Estimated by a model fitted to DFT

crystal; space group; system; method; remark; result
monoclinic HfO2; -; nearest-neighbour pair of P on the Hf sublattice and Al on the Hf sublattice; ML-HSE06; -; binding energy (attraction positive) for Al_Hf(0) + P_Hf(+1) → Al_Hf–P_Hf(+1) 0.7 eV
Ga2O3; C2/m; 0 state of interstitially diffusing Sn, β-phase; estimated r2SCAN; -; migration energy 0.53 eV
corundum (Al2O3); -; C substituting for Al in the first coordination shell of a single Be atom replacing Al; ML-predicted HSE06; shallow levels aren't counted; 0/-1 ionization level above the VBM 5.25 eV
4H-SiC; P63mc; interstitial Li beside a Sr atom occupying a Si site; ML-predicted HSE06; -; fixed-charge binding energy (q = 0) 1.4 eV
wurtzite AlN; -; Hf atom at an interstitial site carrying total charge +4; ML-estimated r2SCAN; -; migration enthalpy 1.86 eV
m-ZrO2; -; Ta substituting for Zr and Ti occupying one Zr site side by side; ML-estimated HSE06; -; fixed-charge binding energy for Ta_Zr(0) + Ti_Zr(-2) → Ta_Zr–Ti_Zr(-2) 0.06 eV
alpha-GaN; -; Y_Ga-Ga_i complex; ML-predicted HSE06; -; binding energy for E_F pinned at the valence band's top 1 eV